{"compound": "Ga2O3", "space_group": "R-3c", "system": "vanadium at the Ga position", "method": "ML-r2SCAN with HSE06 band edges", "remark": "further charges may be stable", "transition level ε(1+/0) measured from the VBM [eV]": 2.91}
{"compound": "Ba3Sr6Ir", "space_group": "Cmcm", "system": "(100) slab", "method": "an ML model of the study of adsorption in HSE06 (starting from r2SCAN's structures)", "E_ads of COOH (HSE06) [eV]": -2.24}
{"compound": "Zr(0001) deposited on Ta2O5(100)", "method": "ML-r2SCAN+rVV10 with HSE06 band edges", "n-type barrier height [eV]": 0.73}
{"compound": "NaGdCdO3", "space_group": "C2/m", "method": "ML-r2SCAN+U+rVV10", "bulk elastic modulus [GPa]": 113}
{"compound": "YCuIn4", "space_group": "Cmcm", "system": "(131) slab", "method": "ML-r2SCAN", "surface energy γ [J m⁻²]": 0.70}
{"compound": "LaGeBSe5", "space_group": "P3_1", "method": "ML-HSE06", "electronic part of the relative permittivity (εel)": 6.90}
{"compound": "ScAs contact on N-terminated diamond(111)", "method": "ML-r2SCAN", "interface energy per unit area [J m⁻²]": 3.90}
{"compound": "Ba2WO3Cl4", "space_group": "Cc", "method": "ML-r2SCAN", "r2SCAN high-frequency relative permittivity": 3.41}
{"compound": "AgMg(110) deposited on MgTiO3(10−14)", "method": "ML-r2SCAN+rVV10", "remark": "this method failed a lab check", "work of interfacial separation per unit area [J m⁻²]": 1.05}
{"compound": "Ca9Tm2Ge3Cl6O15", "space_group": "Pnma", "method": "ML-r2SCAN", "conduction-band effective mass [m_e]": 0.53}
{"compound": "CdIn4P4Se", "space_group": "R3m", "system": "(11-20) slab", "method": "ML-r2SCAN+rVV10", "surface energy γ [J m⁻²]": 0.74}
{"compound": "HfCo", "space_group": "Pm-3m", "system": "(221) slab", "method": "ML-r2SCAN", "vacuum work function [eV]": 3.65}
{"compound": "Al in Ta at 550 K", "method": "ML-r2SCAN", "ΔG_seg at grain boundaries [eV]": -0.62}
{"compound": "MgAgAu2Al2", "space_group": "P-3m1", "method": "ML-r2SCAN", "plasma frequency ωp [eV]": 7.13}
{"compound": "V3Pt on InAlAs2(110)", "method": "ML-r2SCAN", "interface energy per unit area [J m⁻²]": 1.08}
{"compound": "AlGaN2(010) [wurtzite (10-10)] grown on GaAs(110)", "method": "ML-r2SCAN+rVV10 with HSE06 band edges", "valence-band offset (AlGaN2 minus GaAs) [eV]": -1.99}